Surrogate-model predictions

film of tetragonal W5Si3(110) on orthorhombic CaSO4(001) by ML-estimated r²SCAN+rVV10 (remark: this method failed a lab check: work of separation) => work of separation 0.7 J/m²
film of orthorhombic K2PtS2(011) on cubic RuS2(100) by ML-estimated r²SCAN+rVV10 => work of separation 0.4 J/m²
Fd-3m HfW2(111) on P63/mmc Pt2Si3(0001) by ML-estimated r²SCAN+rVV10 => work of separation 4.5 J/m²
film of cubic Co2MnGe(111) on cubic Cu(111) by ML-estimated r²SCAN+rVV10 => work of separation 3.6 J/m²
film of tetragonal InGaAs2(100) [zincblende (110)] on rhombohedral CuCrO2(1-102) by ML-estimated r²SCAN+rVV10 => work of separation 0.7 J/m²
film of monoclinic TiO(20-1) on 6H SiC(10-10) by ML-estimated r²SCAN+rVV10 (remark: this method failed a lab check: work of separation) => work of separation 3.1 J/m²
P4/mmm FePt(001) on P63/mmc Ti(10-11) by ML-estimated r²SCAN+rVV10 => work of separation 6.2 J/m²
Pm-3m TiIr3(110) on R3c BiFeO3(11-20) by ML-estimated r²SCAN+rVV10 (remark: this method failed a lab check: work of separation) => work of separation 3.3 J/m²
film of cubic V(100) on trigonal CaMg2As2(10-11) by ML-estimated r²SCAN+rVV10 (remark: this method failed a lab check: work of separation) => work of separation 1.6 J/m²
film of tetragonal PaAs2(001) on orthorhombic Te2SO7(010) by ML-estimated r²SCAN+rVV10 (remark: this method failed a lab check: work of separation) => work of separation 0.6 J/m²
film of cubic Ta(110) on monoclinic Ta2Te3(20-1) by ML-estimated r²SCAN+rVV10 => work of separation 1.5 J/m²
P63/mmc Hf(0001) on P63/mmc C(0001) by ML-estimated r²SCAN+rVV10 => work of separation 1.4 J/m²
film of hexagonal Mg(0001) on rhombohedral Y2C(10-14) by ML-estimated r²SCAN+rVV10 => work of separation 1.3 J/m²
film of cubic Cu(111) on tetragonal Ba2OTe(001) by ML-estimated r²SCAN+rVV10 (remark: this method failed a lab check: work of separation) => work of separation 0.8 J/m²
P4/mmm FePd(001) on Fd-3m LaPt2(111) by ML-estimated r²SCAN+rVV10 => work of separation 3 J/m²
film of trigonal CaCd2Sb2(0001) on orthorhombic Sr2Si(010) by ML-estimated r²SCAN+rVV10 => work of separation 1.3 J/m²
film of cubic Cu(111) on monoclinic Lu2Si2O7(110) by ML-estimated r²SCAN+rVV10 (remark: this method failed a lab check: work of separation) => work of separation 0.9 J/m²
film of hexagonal Tl(10-10) on tetragonal Cr5B3(001) by ML-estimated r²SCAN+rVV10 => work of separation 2.3 J/m²
film of cubic Al(110) on tetragonal Ta2B(001) by ML-estimated r²SCAN+rVV10 => work of separation 3.6 J/m²
film of cubic YZn(111) on cubic LaPt2(111) by ML-estimated r²SCAN+rVV10 => work of separation 2.7 J/m²
film of rhombohedral Bi2GeTe4(0001) on orthorhombic MgB4(100) by ML-estimated r²SCAN+rVV10 => work of separation 0.5 J/m²
Pm-3m NbRh3(100) on Pmmn Ag3Sn(100) by ML-estimated r²SCAN+rVV10 => work of separation 3.4 J/m²
film of hexagonal Mg(0001) on monoclinic NiPS3(001) by ML-estimated r²SCAN+rVV10 (remark: this method failed a lab check: work of separation) => work of separation 0.4 J/m²
P21/m Ir4Si5(100) on P63mc Ru7B3(0001) by ML-estimated r²SCAN+rVV10 => work of separation 4.1 J/m²
interface between CuPd(110) and B-terminated Ta2B(001) by ML-estimated r²SCAN+rVV10 (remark: this method has passed no lab check, and failed one on pairs that react) => work of separation 4 J/m²
film of hexagonal YSi2(10-10) on orthorhombic YGe3(010) by ML-estimated r²SCAN+rVV10 => work of separation 2.3 J/m²
film of trigonal TiS2(0001) on rhombohedral Ba3As2O8(0001) by ML-estimated r²SCAN+rVV10 => work of separation 0.3 J/m²
film of trigonal BeF2(10-11) on cubic GaN(110) by ML-estimated r²SCAN+rVV10 => work of separation 1 J/m²
film of tetragonal Cu2ZnGeSe4(101) on rhombohedral RbLuO2(10-14) by ML-estimated r²SCAN+rVV10 => work of separation 0.6 J/m²
film of orthorhombic GeSe(100) on rhombohedral ZnCO3(10-14) by ML-estimated r²SCAN+rVV10 => work of separation 0.4 J/m²
film of hexagonal Zr5Si3(0001) on hexagonal RhTe(10-11) by ML-estimated r²SCAN+rVV10 => work of separation 3.8 J/m²
film of orthorhombic AlGaN2(010) [wurtzite (10-10)] on cubic Rb2PtCl6(100) by ML-estimated r²SCAN+rVV10 => work of separation 0.4 J/m²